ML-r2SCAN+rVV10 predicts that CsSnVTe4 (space group P21/m) has an estimated VBM–CBM gap of 0.3 eV.

ML-r2SCAN gives Co3TaTi4 (space group Pmmm) a B0 of 154 GPa.

ML-r2SCAN+rVV10 predicts that amorphous Si42B32Ta26 oxide (remark: a learned potential made the glass) has a density ρ of 3.7 g/cc.

ML-r2SCAN predicts that the (2-1-14) surface of LaGaTeO6 (space group P-31c) has an ionisation energy of 6.6 eV.

ML-r2SCAN predicts that C32Cs6Te9 (space group Imm2) has an E_form of -0.2 eV atom⁻¹.

ML-PBEsol with spin–orbit coupling gives CsPd2Sb2 (space group C2/m) an electron-phonon resistivity at 300 K of 35 uOhm cm.

ML-r2SCAN gives a (110)-oriented Ge2La3Rh6Si surface (space group Fm-3m) a ΔE_F* (r2SCAN) of -2.4 eV.

ML-r2SCAN with hybrid band edges gives a Sm0.9Ba0.1O1.45 gate dielectric on 4H-SiC (remark: a learned potential made the glass; this method failed a lab check; 4f levels left out) a conduction band offset (CBO, the insulator minus the semiconductor) of -0.4 eV.

ML-r2SCAN gives amorphous Si89Ti11 oxide (remark: a learned potential made the glass) an energy of formation per atom of -2.9 eV atom⁻¹.

ML-r2SCAN, quasi-harmonic to first order predicts that NiTa3 (space group Pm-3n) has a mean linear thermal expansion coefficient at 300 K from r2SCAN of 6 ×10⁻⁶ K⁻¹.

ML-r2SCAN+rVV10 gives Ca9N4PSb2 (space group P-1) an E_form of -1.1 eV atom⁻¹.

ML-HSE06 with spin–orbit coupling predicts that the In0.125Al0.6875Ga0.1875N/InAlN (In fraction 0.375) heterojunction on ZnO(0001) (remark: this method failed a lab check) has an Ev(first layer) - Ev(second layer) of -0.3 eV.

ML-r2SCAN gives an amorphous SiO2/HfO2 gate stack with 3.6×10¹⁴ cations/cm² in its 50% Ca–50% Yb oxide dipole layer (remark: a learned potential made the glass; this method failed a lab check; the HfO2 is largely crystalline) a gate threshold voltage shift of -0.60 V.

ML-r2SCAN gives MnPtAuZn (space group Imm2) an E_form of -0.5 eV atom⁻¹.

ML-r2SCAN predicts that CsAu(NH3) (space group C2/c) has an isotopically pure average lattice thermal conductivity at 300 K (r2SCAN, BTE) of 1.2 W m-1 K-1.

ML-r2SCAN gives zinc fluorogermanate (ZnGeF6) (space group R-3) a conduction-band effective mass of 0.5 m_0.

ML-r2SCAN+rVV10 predicts that Tl(10-10) grown on Ba4Ta2O9(0001) (remark: this method failed a lab check) has an ideal work of separation of 0.6 J m⁻².

ML-r2SCAN predicts that C in Pt at 400 K has a free energy of solute segregation to grain boundaries of -0.4 eV.

ML-r2SCAN+rVV10 with HSE06 band edges predicts that a carbon atom occupying an arsenic lattice site in arsenious sulfide (As2S3) (space group P-1) (at the defect's most favorable μ limit) (remark: further charges may be stable) has a defect formation energy at mid-gap of 2.1 eV.

ML-r2SCAN gives the (111) surface of La4Y2O9 (space group P21/c) (from the bulk band edges) an ionisation energy of 5.4 eV.

ML-r2SCAN predicts that Mg6In15Sb3Pd16 (space group C2/m) has a bare plasma frequency ωpl of 4.0 eV.

ML-r2SCAN gives the ZrSi2/Ge(001) metal-semiconductor junction a specific interfacial energy of 0.5 J m⁻².

ML-r2SCAN predicts that Bi7ClO13Zn3 (space group R3c) has a B0 of 50 GPa.

ML-r2SCAN predicts that largely disordered TaNi deposited on Al2O3, interfacial oxygen 4.5 nm⁻² (remark: a learned potential made the glass) has an unrelaxed work of separation of 2.7 J m⁻².